Estimates, from a fitted model

For each compound: ML-estimated bulk modulus [GPa]; ML-estimated thermal conductivity [W m⁻¹ K⁻¹]; ML-estimated Debye temperature [K]
Eu2Nb9Ga4Sn3 intermetallic = 122 7.6 290
gallium arsenide Ga6As = 55 17.0 268
iridium platinum lead oxide Ir2PtPb4O11 = 99 2.16 241
niobium tin nitride Nb2SnN = 188 22.7 338
tantalum phosphide TaP8 (I4/mmm) = 61 7.5 362
Zr3Si0.69Ge0.31C2 = 166 23.7 573
lutetium selenide Lu8Se = 55 7.9 185
Sr2YO4 = 104 2.04 416